Surrogate-model predictions

We ran ML-estimated r2SCAN+rVV10 on α-Co2Si(001) on face-centered cubic Au(111) and found that its ideal work of separation is 2.88 J/m2. When P63/mmc Re(10-11) on F-43m AlAs(110) is calculated with ML-estimated r2SCAN+rVV10 (remark: this method failed a lab check: work of separation), the ideal work of separation is 2.97 J/m2. When TiO2(112) (I41/amd) on tetragonal AgAuF4(100) is calculated with ML-estimated r2SCAN+rVV10, the ideal work of separation is 0.64 J/m2. We ran ML-estimated r2SCAN+rVV10 on P63/mmc Pm(0001) on F-43m AlSb(110) (remark: this method failed a lab check: work of separation) and found that its ideal work of separation is 1.87 J/m2. When rhombohedral HgIn(01-12) on cubic GaP(100) is calculated with ML-estimated r2SCAN+rVV10 (remark: this method failed a lab check: work of separation), the ideal work of separation is 1.34 J/m2. When trirutile-type Bi2MgO6(100) on cubic InSb(110) is calculated with ML-estimated r2SCAN+rVV10, the ideal work of separation is 2.13 J/m2. We ran ML-estimated r2SCAN+rVV10 on C11b TaNi2(112) on rhombohedral Ti5Al2C3(0001) and found that its ideal work of separation is 4.67 J/m2. When P63/mmc Co(10-10) on P21/c Ba2Bi2O5(100) is calculated with ML-estimated r2SCAN+rVV10 (remark: this method failed a lab check: work of separation), the ideal work of separation is 1.44 J/m2. When ζ-Fe2N-type V2C(111) on orthorhombic P(010) is calculated with ML-estimated r2SCAN+rVV10 (remark: this method failed a lab check: work of separation), the ideal work of separation is 3.06 J/m2. When tetragonal Ba2Nb5O9(001) on chalcopyrite MgGeAs2(110) is calculated with ML-estimated r2SCAN+rVV10 (remark: this method failed a lab check: work of separation), the ideal work of separation is 1.07 J/m2. We ran ML-estimated r2SCAN+rVV10 on C2/m TaTe2(20-1) on P-3m1 CaZn2As2(0001) (remark: this method failed a lab check: work of separation) and found that its ideal work of separation is 0.44 J/m2. When trigonal BaMg2P2(0001) on trigonal Er2O2Se(0001) is calculated with ML-estimated r2SCAN+rVV10, the ideal work of separation is 0.9 J/m2. When P-3m1 Nd2O3(01-11) on P42/mnm MgH2(100) is calculated with ML-estimated r2SCAN+rVV10, the ideal work of separation is 1.01 J/m2. We ran ML-estimated r2SCAN+rVV10 on cubic MgAg(111) on tetragonal Zr2Ni(101) and found that its ideal work of separation is 2.57 J/m2. We ran ML-estimated r2SCAN+rVV10 on cubic Cu3Au(100) on hexagonal LaGa2(0001) and found that its ideal work of separation is 2.85 J/m2. We ran ML-estimated r2SCAN+rVV10 on body-centered cubic Ta(110) on cubic CuI(110) (remark: this method failed a lab check: work of separation) and found that its ideal work of separation is 1.99 J/m2. When hexagonal NbN(10-10) on hexagonal NiAs(10-10) is calculated with ML-estimated r2SCAN+rVV10, the ideal work of separation is 1.25 J/m2. When Ir(111) on SiO2(101) (α-cristobalite type) is calculated with ML-estimated r2SCAN+rVV10 (remark: this method failed a lab check: a work of adhesion's change between two substrates), the ideal work of separation is 0.42 J/m2. When P6/mmm CoSn(0001) on Pmmn Cu3Ge(100) is calculated with ML-estimated r2SCAN+rVV10, the ideal work of separation is 3.48 J/m2. We ran ML-estimated r2SCAN+rVV10 on cubic AuZn(100) on orthorhombic NiSi(001) and found that its ideal work of separation is 2.56 J/m2. We ran ML-estimated r2SCAN+rVV10 on orthorhombic Pt2Ge3(001) on cubic CaO(100) (remark: this method failed a lab check: work of separation) and found that its ideal work of separation is 1.12 J/m2. When hexagonal Nb5N6(10-10) on cubic MgSe(100) is calculated with ML-estimated r2SCAN+rVV10 (remark: this method failed a lab check: work of separation), the ideal work of separation is 1.47 J/m2. We ran ML-estimated r2SCAN+rVV10 on tetragonal FePt(001) on hexagonal WSe2(0001) (remark: this method failed a lab check: work of separation) and found that its ideal work of separation is 1.3 J/m2. When RuAl(110) on rock salt-structured NaF(001) is calculated with ML-estimated r2SCAN+rVV10 (remark: this method failed a lab check: a work of adhesion's change between two substrates), the ideal work of separation is 0.36 J/m2.